Rough figures, taken from calculations and perturbed at random.

In the case of lanthanum-site silicon adjacent to lanthanum-site silicon in hexagonal La₂O₃ (remark: the host may rearrange around Si_La–Si_La(-2)), the association energy for Si(La)⁻¹ + Si(La)⁻¹ ⇌ (Si(La)–Si(La))⁻² (energy cost of separating the pair) from approximate HSE06 is about 0.98 eV.
Note that the approximate PBE0 association energy for Zn(Ga)⁻¹ + V(Ga)⁺¹ ⇌ (Zn(Ga)–V(Ga))⁰ (energy cost of separating the pair) for gallium-site zinc adjacent to a gallium vacancy in beta-Ga₂O₃ (remark: Zn_Ga–v_Ga can rearrange into a lower defect; v_Ga(+1) can rearrange into a lower defect; the host may rearrange around v_Ga(+1); v_Ga can rearrange into a lower defect) is about 0.27 eV.
The association energy for Y(Zr)⁻¹ + V(O)⁰ ⇌ (Y(Zr)–V(O))⁻¹ (energy cost of separating the pair) that approximate r2SCAN assigns to Y on Zr's site next to a vacancy of O in ZrSiO4 (I41/amd) is about 0.17 eV.
Applied to C on O's site next to interstitial H in HfO2 (Pca21), approximate PBE0 gives the association energy for C(O)⁺² + Hᵢ⁺¹ ⇌ (C(O)–Hᵢ)⁺³ (energy cost of separating the pair) as about 0.52 eV.
Checked the approximate PBE0 association energy for Ge(Si)⁰ + P(Si)⁻¹ ⇌ (Ge(Si)–P(Si))⁻¹ (energy cost of separating the pair) for silicon-site germanium adjacent to silicon-site phosphorus in α-quartz SiO₂ (P3₂21, no. 154) (remark: the host may rearrange around Ge_Si–P_Si(-1)) and got about 1.0 eV.
The short answer is that the approximate HSE06 association energy for Fermi energy at mid-gap (energy cost of separating the pair) for oxygen-site chlorine adjacent to copper-site sodium in copper oxide Cu₂O (Pn3̄m, no. 224) is about 0.25 eV.
At the approximate r2SCAN level, the association energy for Ta(Hf)⁻⁵ + Oᵢ⁻² ⇌ (Ta(Hf)–Oᵢ)⁻⁷ (energy cost of separating the pair) for hafnium-site tantalum adjacent to a native oxygen interstitial in hafnium zirconium oxide HfZrO₄ (Pc, no. 7, ordered alloy) (remark: the host may rearrange around Ta_Hf–O_i(-7); Ta_Hf–O_i(-7) may not be converged; some electrons of Ta_Hf–O_i(-7) may be the host's own; Ta_Hf(-5) may not be converged) is about -0.19 eV.
In the approximate PBE0 description of lanthanum-site calcium adjacent to an aluminum vacancy in rhombohedral perovskite LaAlO₃, the association energy for Ca(La)⁻¹ + V(Al)⁻³ ⇌ (Ca(La)–V(Al))⁻⁴ (energy cost of separating the pair) is -0.75 eV.
For reference, the approximate PBE0 association energy for Al(Si)⁰ + Kᵢ⁺¹ ⇌ (Al(Si)–Kᵢ)⁺¹ (energy cost of separating the pair) for silicon-site aluminum adjacent to potassium in an interstitial position in α-quartz SiO₂ (P3₂21, no. 154) is about 0.61 eV.
Next is gallium at a substitutional site adjacent to chromium in an interstitial position in diamond cubic Si, where approximate HSE06 puts the association energy for Ga(Si)⁻¹ + Crᵢ⁺¹ ⇌ (Ga(Si)–Crᵢ)⁰ (energy cost of separating the pair) at 0.55 eV.
For hafnium-site aluminum adjacent to hafnium-site gallium in hafnium zirconium oxide HfZrO₄ (Pc, no. 7, ordered alloy) (remark: the host may rearrange around Al_Hf–Ga_Hf(0)), we find the approximate r2SCAN association energy for Al(Hf)⁰ + Ga(Hf)⁰ ⇌ (Al(Hf)–Ga(Hf))⁰ (energy cost of separating the pair) to be about 1.2 eV.
[approximate HSE06] The association energy for C(B)⁺¹ + S(N)⁺¹ ⇌ (C(B)–S(N))⁺² (energy cost of separating the pair) for boron-site carbon adjacent to nitrogen-site sulfur in BN (F4̄3m, no. 216) (remark: C_B–S_N can rearrange into a lower defect) is about -0.5 eV.
For oxygen-site nitrogen adjacent to an oxygen vacancy in C-type Y₂O₃, the association energy for N(O)⁻¹ + V(O)⁰ ⇌ (N(O)–V(O))⁻¹ (energy cost of separating the pair) expected from approximate PBE0 is about -0.09 eV.
For a system consisting of scandium-site aluminum adjacent to scandium-site zirconium in cubic Sc₂O₃ (Ia3̄, no. 206), the approximate r2SCAN association energy for Al(Sc)⁰ + Zr(Sc)⁺¹ ⇌ (Al(Sc)–Zr(Sc))⁺¹ (energy cost of separating the pair) is about 0.00 eV.
